# A fitted model's guesses for materials that may not exist (not simulated directly)

When CdSO4 (Pmn21) is calculated with ML-r2SCAN, the highest longitudinal piezoelectric constant e is 0.73 C m⁻².